Properties predicted by machine learning for known or invented materials (not simulated directly).

## Zr11NbSn6 [P-31m]
ML-r²SCAN results
predicted band gap: 0.00 eV

## SnBi [I4/mmm, No. 139]
ML-r²SCAN results
predicted band gap: 0.00 eV

## ordered Sc0.25Al0.75N [Cmmm, No. 65]
ML-r²SCAN results
predicted band gap: 2.49 eV

## Mg3SiO5 [P21/c, No. 14]
ML-r²SCAN results
predicted band gap: 5.15 eV